Surrogate-model predictions for known or invented materials

Compound; Symmetry; Method; E_coh per atom [eV/atom]
GaAu2Ba; No. 225; ML-r²SCAN; 3.39
SnCa2SrSe4; No. 81; ML-r2SCAN+rVV10; 4.44
LaZrIr2Al; I-4m2; ML-r²SCAN; 6.39
K10Na4TbTlI18; C2; ML-r2SCAN+rVV10; 2.91
CuPd2NiLa; No. 119; ML-r²SCAN; 4.54
CuAg2SO4; No. 69; ML-r2SCAN+rVV10; 3.97
ReCaSbO7; No. 148; ML-r²SCAN; 5.25
Pb3O2F2; No. 36; ML-r2SCAN+rVV10; 4.12